SbPtAu [P3m1] by ML-DFT-r2SCAN => solar absorptivity of the opaque material 29.7 %
Nb3V2Mo [Cmmm] by ML-DFT-r2SCAN => solar absorptivity of the opaque material 36.6 %
Ti2Ta5 [I4/mmm] by ML-DFT-r2SCAN => solar absorptivity of the opaque material 34.6 %
Y3BeCo3Cu5Si7 [Amm2] by ML-DFT-r2SCAN => solar absorptivity of the opaque material 46.2 %
PtCuAl [P-62m] by ML-DFT-r2SCAN => solar absorptivity of the opaque material 34.0 %
Au4InGa3 [R3m] by ML-DFT-r2SCAN => solar absorptivity of the opaque material 20.2 %
TiTa2Mo8 [C2/m] by ML-DFT-r2SCAN => solar absorptivity of the opaque material 34.0 %
InNb2Rh3 [P4/mmm] by ML-DFT-r2SCAN => solar absorptivity of the opaque material 37.5 %
Ba4Pt3C5 [C2/m] by ML-DFT-r2SCAN => solar absorptivity of the opaque material 63.8 %
Tb2AlGe2 [P4/mbm] by ML-DFT-r2SCAN => solar absorptivity of the opaque material 46.8 %
Ca3Ir7B2 [R-3m] by ML-DFT-r2SCAN => solar absorptivity of the opaque material 32.7 %
Mg2Ni5InB2 [P4/mbm] by ML-DFT-r2SCAN => solar absorptivity of the opaque material 40.2 %
Ba8MgZn2 [C2/m] by ML-DFT-r2SCAN => solar absorptivity of the opaque material 41.7 %
Ti15OsSi16 [Cm] by ML-DFT-r2SCAN => solar absorptivity of the opaque material 44.2 %
Pa3AuAg2 [P4/mmm] by ML-DFT-r2SCAN => solar absorptivity of the opaque material 35.2 %
Ba3Fe6SiGe2O3 [F-43m] by ML-r²SCAN+rVV10 => solar absorptivity of the opaque material 58.4 %
Y2In4PtAu4 [P-3m1] by ML-DFT-r2SCAN => solar absorptivity of the opaque material 33.6 %
AuZrNb2Cu2Lu2 [P-4m2] by ML-DFT-r2SCAN => solar absorptivity of the opaque material 38.9 %
Sr3HfSn2As9 [Ia-3] by ML-r²SCAN+rVV10 => solar absorptivity of the opaque material 57.7 %
Ca3NiSb3 [C2/m] by ML-DFT-r2SCAN => solar absorptivity of the opaque material 57.8 %
Ca8P4RuRh3 [Amm2] by ML-DFT-r2SCAN => solar absorptivity of the opaque material 54.3 %
Ca3GaFe6Ge2 [P-31m] by ML-DFT-r2SCAN => solar absorptivity of the opaque material 45.6 %
Y3MgZn8 [R3m] by ML-DFT-r2SCAN => solar absorptivity of the opaque material 31.6 %
Rb2Te4SeS [Immm] by ML-r²SCAN+rVV10 => solar absorptivity of the opaque material 38.9 %
YPt2Al2 [I4/mmm] by ML-DFT-r2SCAN => solar absorptivity of the opaque material 30.9 %
CaZrP2 [R-3m] by ML-DFT-r2SCAN => solar absorptivity of the opaque material 58.2 %
SrRh5As3 [Cmcm] by ML-DFT-r2SCAN => solar absorptivity of the opaque material 44.0 %
La3Ta5Nb7Si4Sb4 [P3m1] by ML-DFT-r2SCAN => solar absorptivity of the opaque material 46.2 %
Mg3Sc26Al3Ga7Au6 [Fmmm] by ML-DFT-r2SCAN => solar absorptivity of the opaque material 43.2 %
YbAuBi [P63mc] by ML-DFT-r2SCAN => solar absorptivity of the opaque material 50.9 %
La16Te9As4Se3 [Ibam] by ML-DFT-r2SCAN => solar absorptivity of the opaque material 58.5 %
AuAs3Te4 [R3m] by ML-r²SCAN+rVV10 => solar absorptivity of the opaque material 27.3 %